- trigonal BiAuTe [P3m1, trigonal]: ML-r2SCAN+rVV10 least unscreened plasma energy over polarisations 5.57 eV
- tetragonal BeMo<sub>3</sub>Cr<sub>4</sub> [P4/mmm, tetragonal]: ML-r2SCAN least unscreened plasma energy over polarisations 2.93 eV
- tetragonal Ru<sub>4</sub>RhPt<sub>4</sub> [I4/mmm, tetragonal]: ML-r2SCAN least unscreened plasma energy over polarisations 5.50 eV
- tetragonal Sr<sub>2</sub>Pt<sub>4</sub>ZnW<sub>3</sub> [P-4m2, tetragonal]: ML-r2SCAN least unscreened plasma energy over polarisations 1.94 eV
- hexagonal Ga<sub>3</sub>ZnBi<sub>5</sub> [P6<sub>3</sub>/mcm, hexagonal]: ML-r2SCAN+rVV10 least unscreened plasma energy over polarisations 4.87 eV
- monoclinic Ti<sub>6</sub>Rh<sub>5</sub>In [P2<sub>1</sub>/m, monoclinic]: ML-r2SCAN least unscreened plasma energy over polarisations 1.91 eV
- orthorhombic Y<sub>4</sub>IrAs<sub>3</sub> [Pmm2, orthorhombic]: ML-r2SCAN least unscreened plasma energy over polarisations 1.13 eV
- orthorhombic Zr<sub>2</sub>Al<sub>3</sub> [Fdd2, orthorhombic]: ML-r2SCAN least unscreened plasma energy over polarisations 2.62 eV
- La2RhSn3Ga4 [P-4m2]: ML-r2SCAN least unscreened plasma energy over polarisations 1.94 eV
- hexagonal V<sub>4</sub>GaSiC<sub>2</sub> [P-6m2, hexagonal]: ML-r2SCAN least unscreened plasma energy over polarisations 2.20 eV
- Sr2Ag4InGe3 [R3m]: ML-r2SCAN least unscreened plasma energy over polarisations 3.77 eV
- orthorhombic PdPtMn<sub>6</sub> [Fmmm, orthorhombic]: ML-r2SCAN least unscreened plasma energy over polarisations 3.10 eV
- monoclinic Hf<sub>3</sub>Pd<sub>7</sub> [C2/m, monoclinic]: ML-r2SCAN least unscreened plasma energy over polarisations 2.51 eV
- orthorhombic LaPdZn<sub>2</sub>Al [Imm2, orthorhombic]: ML-r2SCAN least unscreened plasma energy over polarisations 4.15 eV
- orthorhombic UNiGa<sub>5</sub> [Fmmm, orthorhombic]: ML-r2SCAN least unscreened plasma energy over polarisations 2.37 eV
- rhombohedral Sr<sub>2</sub>InPt<sub>9</sub> [R-3m, rhombohedral]: ML-r2SCAN least unscreened plasma energy over polarisations 2.50 eV
- Ag3Cu2Ga3 [Cmcm]: ML-r2SCAN least unscreened plasma energy over polarisations 5.37 eV
- Ca3Sc3PtAu2 [P-62m]: ML-r2SCAN least unscreened plasma energy over polarisations 1.95 eV
- SmTiAl [P4/nmm]: ML-r2SCAN least unscreened plasma energy over polarisations 1.77 eV
- Mg4ReTc3Bi2Au2 [P-4m2]: ML-r2SCAN least unscreened plasma energy over polarisations 1.80 eV
- monoclinic Ca<sub>7</sub>YAl<sub>4</sub>Si<sub>12</sub>Pd<sub>16</sub> [Cc, monoclinic]: ML-r2SCAN least unscreened plasma energy over polarisations 2.16 eV
- orthorhombic Y<sub>3</sub>Mg<sub>2</sub>Au<sub>3</sub>Zn [Amm2, orthorhombic]: ML-r2SCAN least unscreened plasma energy over polarisations 3.00 eV
- monoclinic Nb<sub>2</sub>V<sub>3</sub>P<sub>2</sub> [C2/m, monoclinic]: ML-r2SCAN least unscreened plasma energy over polarisations 3.20 eV
- orthorhombic TaIrNiRu [Pmmm, orthorhombic]: ML-r2SCAN least unscreened plasma energy over polarisations 4.50 eV